Estimated by a model fitted to DFT

## Cu2O (space group Pn-3m), nearest-neighbour pair of F on the O sublattice and Sc substituting for Cu
ML-estimated HSE06 results
remark: shallow levels aren't counted
position of the +1/0 level above the VBM: 1.67 eV

## silicon, complex of Ag on the Si site and Al on the Si site
estimated HSE06 results
remark: shallow levels aren't counted
transition level above valence band (+1/0): 0.11 eV